At the ML-r²SCAN+U on a learned potential's paths level, Cl migration by the vacancy mechanism in CuPdCl6 (space group R-3) (charge: -1, path: the easiest) shows an E_mig of 0.7 eV.

According to ML-r²SCAN+rVV10, C10H10Cl2O3 (space group P21) has an enthalpy of formation of -0.3 eV atom⁻¹.